| crystal | symmetry | theory | result |
|---|---|---|---|
| VMnMgF6 | P4_2nm | ML-r2SCAN+U | formation enthalpy -3.27 eV atom⁻¹ |
| Cu6TaTi2 | C2/m | ML-r²SCAN | Drude plasma frequency 2.97 eV |